Within ML-r2SCAN+U, Cr2ZnUZrLi7O12 (P3m1) is found to have a splitting between the top valence band and the next same-spin band of 0.07 eV.
C8H8Cl3N3O4Pa2 (P-1) was studied in ML-r2SCAN+SOC, where its magnitude of the valence-band spin splitting equals 0.0 meV.
Within ML-r2SCAN shifted to the HSE06 gap+SOC, N2H8PaI7 (P21/c) is found to have an estimated onset–gap separation (E_onset − E_gap) of 0.08 eV.
the calcium nickel yttrium oxide Ca2NiYO6 (P312) was studied in ML-r2SCAN+U and HSE06, where its stiffness coefficient c33 equals 199 GPa.
Within ML-HSE06 hybrid DFT, the (10-110) surface of TlTbSe2 (R-3m) (from the bulk band edges) (remark: 4f levels left out) is found to have a conduction band minimum below the vacuum level of 2.9 eV.
intermetallic Co4PtIr (P4/mmm) was studied in ML-r2SCAN meta-GGA, where its stiffness coefficient c44 equals 144 GPa.
Within ML-HSE06 hybrid DFT, BaLa2Co2ThO8 (P4/nbm) is found to have a largest local moment of 2.5 Bohr magnetons.
Within ML-r2SCAN meta-GGA, intermetallic MgFe2In9 (P4/mmm) is found to have a K of 55 GPa.